# Learned estimates of DFT results for real and hypothetical materials (not calculations)

| Formula | Functional | Specific interfacial energy [J m-2] |
|---|---|---|
| Mo3P on 4H-SiC(0001) | ML-DFT-r2SCAN | 1.95 |
| VN deposited on N-terminated diamond(100) | ML-DFT-r2SCAN | 2.28 |
| WGe2 deposited on CdS(10-10) | ML-DFT-r2SCAN | 1.30 |
| Ta3B4 deposited on GaN(0001) | ML-DFT-r2SCAN | 1.20 |
| YSn3 deposited on InGaP2(001) | ML-DFT-r2SCAN | -0.10 |
| TiCu deposited on GaP(110) | ML-DFT-r2SCAN | -0.46 |
| VPt deposited on BAs(110) | ML-DFT-r2SCAN | 1.32 |
| HfC deposited on SiGe(110) | ML-DFT-r2SCAN | 1.06 |
| RuAl deposited on AlN(000-1) | ML-DFT-r2SCAN | 2.61 |
| Er5Ga3 on AlAs(110) | ML-DFT-r2SCAN | -0.81 |
| Zr2Ag deposited on N-terminated diamond(110) | ML-DFT-r2SCAN | 3.82 |
| ScSb deposited on β-Ga2O3(001) | ML-DFT-r2SCAN | -2.58 |